Surrogate-model predictions

surrogate r2SCAN gives the 0 state of Te_i in CaF2 (space group Fm-3m) (fluorite-type) a migration enthalpy of 0.8 eV.

ML-estimated r2SCAN predicts that Ar_i in charge state 0 in HfZrO4 (space group Pc) (ordered ferroelectric) has a migration energy of 1.57 eV.

ML-predicted r2SCAN gives vanadium interstitial migration in bixbyite Y₂O₃ (+5 charge state) a migration barrier of 1.78 eV.

ML-estimated r2SCAN predicts that Ga migration by the interstitial mechanism in SnO2 (space group P42/mnm) (rutile, charge +1) has a migration barrier of 0.45 eV.

ML-estimated r2SCAN gives Fe_C with a neighbouring V_C carrying total charge +3 in SiC (space group F-43m) (3C) an energy barrier for diffusion (excluding formation) of 6.23 eV.

estimated r2SCAN predicts that interstitial Ta [0] in ZnSe (zinc-blende) has a migration energy of 1.14 eV.

ML-estimated r2SCAN gives the +1 state of Ru(i) in In0.5Ga0.5As, with In and Ga in alternate (001) planes (the real alloy is mostly random) a migration barrier of 0.53 eV.

ML-estimated r2SCAN gives W interstitial, q = +3 in InGaZnO4 (space group P2/m) (ordered crystalline) a rate-limiting migration barrier of 1.58 eV.

estimated r2SCAN predicts that Ru atom at an interstitial site with charge +3 in wurtzite ZnO has a migration enthalpy of 1.27 eV.

surrogate r2SCAN gives Si migration by the vacancy mechanism in ZrO2 (space group P21/c) (monoclinic, on O's site, paired with a vacancy of O, charge -2) a migration barrier of 2.94 eV.

estimated r2SCAN gives Zn-site Re with an adjacent Zn vacancy [-1] in ZnTe (zinc-blende) a migration energy of 1.7 eV.

surrogate HSE06 predicts that La substituting Cd and migrating via a Cd vacancy with charge -1 in zinc-blende CdTe has a kinetic barrier to long-range diffusion of 1.51 eV.

estimated HSE06 gives diffusing As interstitials, q = 0 in MgO (space group Fm-3m) (rock-salt) a hopping barrier for long-range diffusion of 0.58 eV.

ML-estimated r2SCAN gives vanadium interstitial migration in bulk 2H-WS2 (space group P63/mmc) (triply positive) a migration barrier of 1.31 eV.

surrogate HSE06 gives Cu_int with charge +2 in Al2O3 (space group C2/m) (θ-phase) a hopping barrier for long-range diffusion of 0.35 eV.

ML-estimated r2SCAN predicts that Ar atom at an interstitial site in the 0 charge state in zinc-blende AlAs has a hopping barrier for long-range diffusion of 1.13 eV.

ML-r2SCAN predicts that nitrogen migration by the interstitial mechanism in Nb (space group Im-3m) (bcc) has a migration barrier of 1.29 eV.

ML-predicted r2SCAN predicts that interstitial Pd with charge 0 in rhombohedral LaAlO3 has a migration barrier of 1.16 eV.

estimated r2SCAN predicts that Cu(Sc) diffusing via V(Sc), q = -5 in bixbyite Sc2O3 has a kinetic barrier to long-range diffusion of 2.1 eV.

estimated HSE06 predicts that the 0 state of Fe on Ge moving with a neighbouring V_Ge in GeO2 (rutile) has a diffusion barrier of 3 eV.

estimated r2SCAN predicts that Sn atom at an interstitial site carrying total charge 0 in YF3 (orthorhombic) has a long-range migration barrier of 0.74 eV.

estimated r2SCAN gives vacancy-assisted Mg on Si sites (with V_Si) in C54 TiSi2 a rate-limiting migration barrier of 1.19 eV.

ML-predicted r2SCAN predicts that Se_P + V_P complex with charge -2 in GaP (zinc-blende) has a migration barrier of 3.06 eV.

ML-predicted hybrid DFT (HSE06) gives vanadium interstitial migration in ordered zinc-blende Si0.5Ge0.5 (q = 0) a migration barrier of 1.39 eV.